AcLa3Y8P12 (P4/mmm)
functional: ML-r²SCAN+rVV10
K0: 84 GPa

Zn4Y3Te (Cm)
functional: ML-r²SCAN+rVV10
K0: 70 GPa

Y10Mg6Sc14Al3Ir3 (Cm)
functional: ML-r²SCAN
K0: 59 GPa

Ga10P2Ir7Rh (I-42m)
functional: ML-r²SCAN
K0: 181 GPa

MgGaSbTe (I212121)
functional: ML-r²SCAN+rVV10
K0: 43.9 GPa

RbZnIn2PbCl7 (P-1)
functional: ML-r²SCAN+rVV10
K0: 15.3 GPa

Zn23Ga3Cu2Si3Pt7 (I4mm)
functional: ML-r²SCAN
K0: 124 GPa

Li9NbFeN6 (Amm2)
functional: ML-r²SCAN
K0: 87 GPa